Estimated by a model fitted to DFT

Calculations on the nearest-neighbour configuration of the Ni_i defect and substitutional Al on the Hf site in monoclinic HfO2 (space group P21/c) with surrogate HSE06 yield a defect-pair binding energy for Al_Hf(-1) + Ni_i(+3) → Al_Hf–Ni_i(+2) of 1.98 eV.
Calculations on As_C with a neighbouring V_C in the -2 charge state in SiC (4H) with ML-estimated r2SCAN yield a rate-limiting migration barrier of 3.42 eV.